Output of a DFT surrogate for real and hypothetical materials.

Calculations on the (100) Pb₂₆SnS₂₇ surface [Fm3̄m, #225] with ML-r²SCAN yield an ionisation energy of 4.47 eV.

Calculations on the (201) MgCa₃S₄ surface [Cmmm, #65] with ML-r²SCAN yield an ionisation energy of 5.14 eV.

With ML-r²SCAN+rVV10, we obtain for the (10-13) surface of TiGe2N4 [P-3m1] an ionisation energy of 5.84 eV.

With ML-r²SCAN, we obtain for the (100) surface of BaPbZr2O6 [C2/m] an ionisation energy of 5.07 eV.

Calculations on the (110) PbBa₂O₄ surface [I4̄2d, #122] with ML-r²SCAN yield an ionisation energy of 4.58 eV.

With ML-r²SCAN, we obtain for the (111) BiNd₃O₆ surface [Ia3̄, #206] (remark: 4f levels left out) an ionisation energy of 4.69 eV.

Calculations on the (010) Cl₂ZnSnO₄ surface [Pc, #7] with ML-r²SCAN yield an ionisation energy of 7.46 eV.

With ML-r²SCAN, we obtain for the (112̄0) PdGe₂Pt₂₁O₄₈ surface [R3m, #160] an ionisation energy of 6.59 eV.

With ML-r²SCAN+rVV10, we obtain for the (011) In₂ZnAg₂S₅ surface [C222, #21] an ionisation energy of 6.02 eV.

With ML-r²SCAN, we obtain for the (201) surface of BAsO3Se [P-1] an ionisation energy of 6.25 eV.

Calculations on the (-111) surface of YCrO4 [P-1] with ML-r²SCAN yield an ionisation energy of 5.32 eV.

Calculations on the (0001) Zn₃Ba₄F₁₄ surface [P6̄2m, #189] with ML-r²SCAN yield an ionisation energy of 6.94 eV.

With ML-r²SCAN, we obtain for the (101) Al₂BN₃ surface [C2, #5] an ionisation energy of 5.53 eV.

Calculations on the (010) surface of Co3WN4 [Pmn21] with ML-r²SCAN yield an ionisation energy of 4.73 eV.

With ML-r²SCAN, we obtain for the (0001) CsK₂ScTa₂O₈ surface [P3̄m1, #164] an ionisation energy of 6.11 eV.

With ML-r²SCAN, we obtain for the (110) WBi₂O₆ surface [Aea2, #41] an ionisation energy of 6.27 eV.

Calculations on the (101̄1) Zr₂Sc₂CuN₅ surface [R3̄m, #166] with ML-r²SCAN yield an ionisation energy of 4.07 eV.

Calculations on the (101̄) AlRhO₃ surface [P2/c, #13] with ML-r²SCAN yield an ionisation energy of 5.23 eV.

Calculations on the (101) surface of Rb2Co3S4 [Ibam] with ML-r²SCAN yield an ionisation energy of 4.11 eV.

With ML-r²SCAN, we obtain for the (100) surface of Ba3HfO5 [I4/mcm] an ionisation energy of 2.63 eV.

With ML-r²SCAN+rVV10, we obtain for the (111) CoRb₂Te₃ surface [Fmmm, #69] an ionisation energy of 3.88 eV.

Calculations on the (101̄0) K₃BSe₃ surface [P6₃/m, #176] with ML-r²SCAN yield an ionisation energy of 3.94 eV.

Calculations on the (011̄2) AgYS₂ surface [R3̄m, #166] with ML-r²SCAN yield an ionisation energy of 5.94 eV.

With ML-r²SCAN, we obtain for the (001) surface of UO3 [I41/amd] an ionisation energy of 7.91 eV.